Estimates, from a fitted model

Columns: ML-estimated band gap [eV]; ML-estimated volume per atom [Å³]; ML-estimated bulk modulus K [GPa]; ML-estimated formation enthalpy [eV/atom]; ML-estimated melting point [K]
Sc2NCl3 3.0, 20.0, 35.6, -2.4, 1300
Zn$_2$Li$_2$S$_3$ 3.8, 17.99, 56, -1.2, 1400
HfBa$_4$N$_4$ 1.5, 22.6, 58, -1.1, 1500
La$_6$Na$_4$Ca$_2$O$_{13}$ 5.1, 15.52, 91, -3.2, 2000
Ge$_{0.68}$Sn$_{0.32}$Te 0.52, 28.8, 33.7, -0.25, 820
GeBi6Se0.1Te9.9 0.20, 32.6, 36.0, -0.19, 820
PbLi$_2$TeO$_6$ 2.9, 11.36, 95, -1.5, 1300
Li$_{1.6}$Ag$_{0.4}$Sb$_8$Te$_3$ 0.52, 29.2, 35.5, -0.23, 720
K2Hg3Ge2Te6.4Se1.6 (space group Aea2) 1.3, 32.9, 18.7, -0.42, 740
Al3GeAg3Se8 2.2, 24.1, 42.1, -0.65, 1100
ZnLa$_2$CaO$_5$ 4.7, 14.09, 119, -3.2, 2000
ZnRb$_2$Ge$_3$Se$_8$ 2.3, 29.2, 20.1, -0.72, 900
Cs2Cd3Se4 2.7, 31.8, 22.7, -1.0, 1200
Au$_2$S$_4$O$_{11}$ 3.1, 15.29, 17.4, -1.0, 480
Ho$_6$SO$_{12}$ 5.6, 13.16, 156, -3.5, 2200
Na2Ni2Se3O12 3.7, 12.52, 52, -1.2, 1100
K$_2$CdS$_2$O$_6$ 5.3, 15.63, 37.5, -1.8, 970
AlAg7GeSb2S10 1.9, 22.2, 42.2, -0.37, 930
Tb$_{0.75}$Sc$_{0.25}$CoO$_3$ 1.4, 10.26, 206, -2.6, 2000
AgSbPbSe$_3$ 0.76, 26.1, 40.5, -0.31, 870
ZrSe0.83S1.17 1.5, 23.7, 37.3, -1.7, 1600
BaCu$_{0.99}$Fe$_{0.01}$SeF 2.8, 20.4, 59, -2.2, 1400
Na2Sr(GeSe3)2 (space group I4/mcm) 2.3, 27.2, 24.6, -1.0, 900
ScSBr 3.1, 25.3, 25.5, -2.1, 1400
Zn2SiTe4 1.7, 29.3, 35.5, -0.41, 1100
Hg$_2$BrN 2.1, 23.9, 40.9, -0.03, 730
Cu$_2$ZnSn$_{0.93}$Si$_{0.07}$Se$_4$ 1.1, 22.8, 63, -0.49, 1100
K$_3$BN$_2$ 2.8, 19.65, 33.8, -0.59, 970
InLiBr$_4$O$_{12}$ 4.9, 15.01, 24.4, -0.40, 620
Y$_{0.7}$Rh$_{1.3}$O$_3$ 1.9, 11.56, 195, -2.1, 2000
GaAlMgS$_4$ 3.7, 20.4, 60, -1.3, 1300
AlZnCCl4O 5.6, 24.9, 12.8, -1.5, 530